Output of a DFT surrogate

amorphous Te0.77Ti0.1Hf0.07Y0.06O1.97 | ML-r2SCAN+rVV10 (remark: a learned potential made the glass) | formation energy -1.62 eV/atom